Machine-learning estimates, not calculations

{"compound": "Pm-3m ZrRu (100) deposited on Fm-3m potassium hexachloroplatinate (110)", "method": "ML-predicted r2SCAN+rVV10", "remark": "this method failed a lab check: work of separation", "work of separation W_sep [J/m^2]": 2.49}
{"compound": "barium (110) bonded to tungsten monoboride (112)", "method": "ML-predicted r2SCAN+rVV10", "remark": "this method has passed no lab check, and failed one on pairs that react", "work of separation W_sep [J/m^2]": 2.09}
{"compound": "Cmcm tantalum monoboride (111) deposited on P-43m Cu3VS4 (110)", "method": "ML-predicted r2SCAN+rVV10", "remark": "this method failed a lab check: work of separation", "work of separation W_sep [J/m^2]": 1.82}
{"compound": "Fm-3m vanadium nitride (100) deposited on P-3m1 tantalum hemicarbide (01-11)", "method": "ML-predicted r2SCAN+rVV10", "work of separation W_sep [J/m^2]": 3.47}
{"compound": "Fm-3m lutetium monosulfide (100) deposited on Pm-3m potassium magnesium fluoride (110)", "method": "ML-predicted r2SCAN+rVV10", "remark": "this method failed a lab check: work of separation", "work of separation W_sep [J/m^2]": 1.1}
{"compound": "Fm-3m Mg2Ge(110) on F-43m GaP(110)", "method": "ML-predicted r2SCAN+rVV10", "work of separation W_sep [J/m^2]": 1.09}
{"compound": "P-3m1 Co2AlSi2(01-11) on Fm-3m BaO(100)", "method": "ML-predicted r2SCAN+rVV10", "remark": "this method failed a lab check: work of separation", "work of separation W_sep [J/m^2]": 1.12}
{"compound": "P-31m calcium metaantimonate (10-12) deposited on Cmc2_1 Bi2GeO5 (100)", "method": "ML-predicted r2SCAN+rVV10", "work of separation W_sep [J/m^2]": 1.28}
{"compound": "Pm-3m AuZn (110) deposited on Fm-3m Co2FeAl (111)", "method": "ML-predicted r2SCAN+rVV10", "work of separation W_sep [J/m^2]": 3.29}
{"compound": "P-31c Ti3O (0001) deposited on P-62m tantalum nitride (10-10)", "method": "ML-predicted r2SCAN+rVV10", "work of separation W_sep [J/m^2]": 6.36}
{"compound": "Fm-3m gold (111) deposited on C2/m indium germanate (110)", "method": "ML-predicted r2SCAN+rVV10", "remark": "this method failed a lab check: work of separation", "work of separation W_sep [J/m^2]": 0.85}
{"compound": "Fm-3m DyH2(111) on Pm-3m TiIr3(110)", "method": "ML-predicted r2SCAN+rVV10", "work of separation W_sep [J/m^2]": 3.33}
{"compound": "P-3m1 TiSe2(0001) on R-3m Bi2Te2S(0001)", "method": "ML-predicted r2SCAN+rVV10", "remark": "this method failed a lab check: work of separation", "work of separation W_sep [J/m^2]": 0.28}
{"compound": "P4/mmm CoPt (001) deposited on Pnma SrNbO3 (010)", "method": "ML-predicted r2SCAN+rVV10", "work of separation W_sep [J/m^2]": 2.98}
{"compound": "magnesium (0001) bonded to Ti-ended titanium diboride (0001)", "method": "ML-predicted r2SCAN+rVV10", "remark": "this method has passed no lab check, and failed one on pairs that react", "work of separation W_sep [J/m^2]": 2.74}
{"compound": "gallium (010) bonded to tungsten monoboride (110)", "method": "ML-predicted r2SCAN+rVV10", "remark": "this method has passed no lab check, and failed one on pairs that react", "work of separation W_sep [J/m^2]": 2.37}
{"compound": "Im-3m tantalum (110) deposited on Fm-3m Co2FeAl (111)", "method": "ML-predicted r2SCAN+rVV10", "work of separation W_sep [J/m^2]": 4.71}
{"compound": "P4/mmm TaRu (101) deposited on Fd-3m magnesium scandium sulfide (110)", "method": "ML-predicted r2SCAN+rVV10", "remark": "this method failed a lab check: work of separation", "work of separation W_sep [J/m^2]": 1.71}
{"compound": "iron (110) bonded to zirconium monosilicide (111)", "method": "ML-predicted r2SCAN+rVV10", "remark": "this method has passed no lab check, and failed one on pairs that react", "work of separation W_sep [J/m^2]": 3.67}
{"compound": "I4mm BST50 (110) [perovskite (100)] deposited on Cmcm dysprosium chloride (001)", "method": "ML-predicted r2SCAN+rVV10", "work of separation W_sep [J/m^2]": 0.4}
{"compound": "P6322 Ni3N(0001) on Amm2 BaTiO3(010)", "method": "ML-predicted r2SCAN+rVV10", "remark": "this method failed a lab check: work of separation", "work of separation W_sep [J/m^2]": 1.43}
{"compound": "P3121 BiPO4(10-10) on P212121 KAs(001)", "method": "ML-predicted r2SCAN+rVV10", "work of separation W_sep [J/m^2]": 1.15}
{"compound": "Pm-3m polonium (100) deposited on Fm-3m gold (111)", "method": "ML-predicted r2SCAN+rVV10", "work of separation W_sep [J/m^2]": 1.14}
{"compound": "Fm-3m rubidium chloride (100) deposited on Fm-3m cadmium fluoride (111)", "method": "ML-predicted r2SCAN+rVV10", "work of separation W_sep [J/m^2]": 0.34}